However they are worded, all statements below give machine-learned estimates of the named method's results, not calculations or measurements. Some random noise has been added.

When a C–Mn defect pair (C_Ge–Mn_i) in α-Ge is treated with surrogate HSE, the pair binding energy (neutral pair from neutral constituents, positive if bound) is 1.80 eV.
The interstitial trapping energy obtained with surrogate HSE for the defect in diamond cubic Si (Fd-3m) made by adding one B atom in an interstitial position to a monovacancy with three In substituted in its first shell (remark: all defects neutral) is 3.57 eV.
According to surrogate HSE, the binding energy (positive if they attract) (between neutral defects) for the Se-B pair (SeSi–BSi) in zinc-blende Si0.5Ge0.5 (modeled as an ordered alloy) equals 1.8 eV.
Within surrogate HSE, the binding energy of the complex (neutral pair from neutral constituents, energy cost of separating the pair) for Al on Si's site next to Co on Si's site in diamond cubic Si (Fd-3m) comes to 0.01 eV.
Evaluating the E_bind (positive = bound) for neutral pair from neutral constituents for a complex of a cadmium substitutional on germanium and a palladium substitutional on germanium in zinc-blende Si0.5Ge0.5 (an ordered alloy) with surrogate HSE gives 0.4 eV.
For the complex binding energy (neutral pair from neutral constituents, positive = bound) of the beryllium-indium pair (Be_Si–In_Si) in Si, surrogate HSE yields 1.1 eV.
In surrogate HSE, the binding energy of the complex (positive = bound) for neutral pair from neutral constituents associated with Sn on a lattice site next to Ca on a lattice site in Si is 0.3 eV.
Modelling Zr_Si–V_Ge in zincblende Si0.5Ge0.5 (F-43m, chemically ordered alloy) with surrogate HSE, one finds that the binding energy of the complex (positive if bound) for neutral pair from neutral constituents is 2.80 eV.
Note on the vacancy-centred Sn3V cluster in germanium with one S atom in an interstitial position attached: interstitial trapping energy (energy before capture minus energy after, neutral charge states throughout) with surrogate HSE is 2.3 eV.
Turning to a single Na interstitial held at the ZnV cluster in Si (remark: all defects neutral), the surrogate HSE incremental interstitial binding energy amounts to 2.38 eV.
For reference, the surrogate HSE Eb for neutral defects (isolated defects minus complex) for the (Scᵢ + S_Si) complex in zincblende GeSi (ordered alloy phase) is about 1.8 eV.
Applied to ruthenium incorporated on the silicon sublattice complexed with a silicon vacancy (Ru_Si–V_Si) in zinc-blende SiGe (compositionally ordered alloy), surrogate HSE gives the pair binding energy (neutral defects, positive = bound) as 0.4 eV.
The short answer is that the surrogate HSE binding energy (positive if they attract) (between neutral defects) for B at the Ge position paired with Sr at the Si position in zinc-blende SiGe (ordered alloy) is about 1.1 eV.
Within surrogate HSE, the complex binding energy for neutral defects (energy released on pairing) for the complex formed by a substitutional Sc atom and Pt at an interstitial site (Sc_Si–Pt_i) in elemental silicon comes to 3.0 eV.
